The following values are all machine-learning estimates of the named functional's results, rather than calculations or measurements. Some random noise has been added.

Method: estimated hybrid DFT (HSE06); property: E$_{bind}$ for neutral defects (positive if bound); structure: zinc in an interstitial position next to a gold substitutional on silicon in zinc-blende SiGe (atomically ordered alloy); value: 1.8 eV.
The short answer is that the estimated hybrid DFT (HSE06) complex binding energy for neutral defects (positive means attraction) for O substituting for Ge adjacent to As substituting for Si in zinc-blende GeSi (ordered mixed crystal) is 1.4 eV.
Density functional theory with estimated DFT (r2SCAN) puts the segregation energy (energy change on moving the dopant from inside the semiconductor to its most stable interface site) for Ni3Ge on Si (100) with Al substituting for Si at the interface (remark: an idealized interface) at -1.5 eV.
Note that the estimated hybrid DFT (HSE06) association energy (isolated defects minus complex) for neutral pair from neutral constituents for the Cd-Sc pair (Cd_Ti–Sc_Sr) in tetragonal TiSrO3 (I4/mcm) is about 3.5 eV.
Based on estimated DFT (r2SCAN), the segregation energy for an interstitial vanadium atom in the interfacial region of HfSn/Si (100) (remark: an idealized interface) is estimated at -2.37 eV.
Method: estimated hybrid DFT (HSE06); property: binding energy E$_{b}$ for neutral defects (positive = bound); structure: the complex formed by lithium at a substitutional site and a vanadium interstitial defect in Si-I; value: 2.42 eV.
The estimated DFT (r2SCAN) number for the film-substrate work of separation (including relaxation, with the impurity remaining on the surface where it is more stable) of N-terminated Ta2N (-12-11) (ε-Fe2N structure) covered first with H at a dose of 1.1e15 cm^-2 and then with Ta (110) (remark: not checked against measurements) is 2.95 J m-2.
Q: What is the estimated DFT (r2SCAN) bulk-to-interface transfer energy (dopant energy at the best interface site minus that in the semiconductor) for an interface between ErSi (CrB type) and Si (110) containing an extra Ni atom between lattice sites (remark: an idealized interface)? A: -1.81 eV.
The estimated r2SCAN+rVV10 value of the interfacial work of separation (both surfaces relaxed, impurity retained by the one that binds it more strongly) for the interface between Ru (0001) and Si3N4 (10-10) (β-silicon nitride structure) containing 3/4 ML of F (remark: this method failed its lab check) is 2.3 J m-2.
We report the estimated DFT (r2SCAN) bulk-to-interface segregation energy for P at a site normally held by Si located at the Si (111)/YIn boundary (remark: an idealized interface) as -1.6 eV.
For a sodium–scandium defect pair (Na_i–Sc_i) in θ-Al2O3, we find the estimated hybrid DFT (HSE06) binding energy E_b for neutral defects (positive if bound) to be -0.5 eV.
The value we adopt for the estimated DFT (r2SCAN) interfacial dopant segregation energy of a single H interstitial at the interface between Y2Au and SiGe (110) (remark: an idealized interface) is -2.3 eV.
In estimated hybrid DFT (HSE06), the binding energy (positive if they attract) (between neutral defects) associated with the P-Co pair (P_Si–Co_Si) in zinc-blende Si0.5Ge0.5 (F-43m, chemically ordered alloy) is 1.4 eV.
At the estimated hybrid DFT (HSE06) level, the binding energy (positive if they attract) (between neutral defects) for the Zn_Si-Li_i complex in zinc-blende SiGe (modeled as an ordered alloy) is about 1.60 eV.
Question: For Ta0.7Ga0.3O2.2 on Si (100) with Co at an interstitial site at the interface (remark: an idealized interface; a learned potential made the glass), what is the segregation energy per dopant atom in estimated DFT (r2SCAN)? Answer: about -0.2 eV.
